According to ML-r2SCAN meta-GGA, Sr6AuZn (space group I4/mmm) has a lowest volume plasmon energy Ep of 7.0 eV.
At the ML-r2SCAN meta-GGA level, BaAg2InPt (space group P-4m2) shows an optical absorption per unit volume of a small spherical particle in water between 400 and 700 nm of 28.0 μm²/μm³.
According to ML-r2SCAN meta-GGA, Al₂Au₂La (space group I4/mmm) has a reflectance dip wavelength of 479 nm.
At the ML-r2SCAN meta-GGA level, NiZnZrHf (space group F4̄3m) shows a lightness (L*) of 73.0.
At the ML-r2SCAN meta-GGA level, LiHfIn6 (space group P4/mmm) shows a N(EF) of 0.392 per eV per atom.
According to ML-r²SCAN shifted to the HSE06 gap, GaReAg2C2O9 (space group P-1) has a lowest photon energy with direct absorption coefficient α_dir ≥ 1 μm⁻¹ of 2.59 eV.
At the ML-r2SCAN meta-GGA level, AlBaGe (space group P6̄m2) shows a magnetic moment of 0.001 μB/atom.
According to ML-r2SCAN meta-GGA, Au₄Ir₃CuLa₈ (space group R3̄m) has an interband ε2 at 1 eV of 31.9.
At the ML-r2SCAN meta-GGA level, Al₂Au₄Mg (space group P6₃/mmc) shows a ρλ along the worst axis of 16.9 ×10⁻¹⁶ Ω m².
At the ML-PBEsol+U level, RhLaAsO₆ (space group P312) shows a maximum energy harvesting figure of merit of 2.79 GPa.
According to ML-r2SCAN meta-GGA, Ba₆Fe₃Si₁₂Sn₈Pd₂Au₁₃ (space group P4̄m2) has a S-wave velocity VS of 1.91 km/s.
According to ML-r2SCAN meta-GGA, MnAl2ZnPt3Au3 (space group Pnma) has a solar absorptivity of the opaque material of 33.8 %.